Machine-learning estimates, not calculations

β-gallium oxide, interstitial Pd (Pd$_{\mathrm{i}}$) diffusion, q = +4
functional: ML-estimated DFT-HSE06
migration barrier: 1.4 eV

corundum alumina, interstitial Hf (Hf$_{\mathrm{i}}$) diffusion, q = 0
functional: ML-predicted DFT-r2SCAN
migration barrier: 2.34 eV

magnesium oxide (MgO), V$_{\mathrm{Mg}}$-mediated Sr$_{\mathrm{Mg}}$ diffusion, q = -2
functional: ML-predicted DFT-r2SCAN
migration barrier: 2.43 eV

bixbyite yttrium oxide, interstitial Cd (Cd$_{\mathrm{i}}$) diffusion, q = +2
functional: ML-predicted DFT-r2SCAN
migration barrier: 0.96 eV

cadmium telluride (CdTe), interstitial Pd (Pd$_{\mathrm{i}}$) diffusion, q = 0
functional: estimated DFT-r2SCAN
migration barrier: 0.47 eV

diamond-cubic carbon, interstitial Cr (Cr$_{\mathrm{i}}$) diffusion, q = 0
functional: ML-estimated DFT-r2SCAN
migration barrier: 2.38 eV

germanium (Ge), interstitial Cl (Cl$_{\mathrm{i}}$) diffusion, q = -1
functional: ML-estimated DFT-r2SCAN
migration barrier: 1.23 eV

rutile titanium dioxide, interstitial Si (Si$_{\mathrm{i}}$) diffusion, q = 0
functional: ML-DFT-r2SCAN
migration barrier: 1.08 eV

rock-salt titanium carbide, V$_{\mathrm{Ti}}$-mediated Sn$_{\mathrm{Ti}}$ diffusion
functional: ML-predicted DFT-r2SCAN
migration barrier: 4.81 eV

tetragonal zirconia, interstitial Ti (Ti$_{\mathrm{i}}$) diffusion, q = +1
functional: ML-DFT-r2SCAN
migration barrier: 2.14 eV

rhombohedral lithium tantalate, interstitial Pd (Pd$_{\mathrm{i}}$) diffusion, q = 0
functional: ML-DFT-HSE06
migration barrier: 0.69 eV

GeO2 (P3121), Sb migration by the interstitial mechanism, α-quartz, charge -1
functional: estimated DFT-r2SCAN
migration barrier: 1.18 eV

rutile tin dioxide, interstitial Nb (Nb$_{\mathrm{i}}$) diffusion, q = +5
functional: ML-DFT-r2SCAN
migration barrier: 1.11 eV

zinc telluride (ZnTe), interstitial Mo (Mo$_{\mathrm{i}}$) diffusion, q = +3
functional: ML-DFT-HSE06
migration barrier: 1.46 eV

La2O3 (P-3m1), Br migration by the interstitial mechanism, hexagonal, charge -1
functional: surrogate DFT-HSE06
migration barrier: 0.92 eV

indium phosphide (InP), interstitial Ru (Ru$_{\mathrm{i}}$) diffusion, q = +4
functional: estimated DFT-r2SCAN
migration barrier: 1.84 eV

4H-silicon carbide, interstitial N (N$_{\mathrm{i}}$) diffusion, q = -2
functional: ML-estimated DFT-r2SCAN
migration barrier: 2.26 eV

gallium antimonide (GaSb), V$_{\mathrm{Ga}}$-mediated Sc$_{\mathrm{Ga}}$ diffusion, q = +3
functional: ML-DFT-HSE06
migration barrier: 1.7 eV

fluorite-type cobalt disilicide, V$_{\mathrm{Co}}$-mediated Cd$_{\mathrm{Co}}$ diffusion
functional: estimated DFT-r2SCAN
migration barrier: 2.89 eV

Si (Fd-3m), W migration by the interstitial mechanism, diamond-cubic, charge +2
functional: estimated DFT-r2SCAN
migration barrier: 1.74 eV

orthorhombic disilicon dinitride oxide, interstitial Zr (Zr$_{\mathrm{i}}$) diffusion, q = 0
functional: ML-DFT-HSE06
migration barrier: 0.93 eV

zinc-blende boron nitride, V$_{\mathrm{B}}$-mediated La$_{\mathrm{B}}$ diffusion, q = -3
functional: surrogate DFT-r2SCAN
migration barrier: 4.03 eV

zinc-blende ZnS, interstitial Ga (Ga$_{\mathrm{i}}$) diffusion, q = +3
functional: ML-predicted DFT-r2SCAN
migration barrier: 1.4 eV

bixbyite scandium oxide, interstitial vanadium diffusion, q = +1
functional: estimated DFT-HSE06
migration barrier: 1.97 eV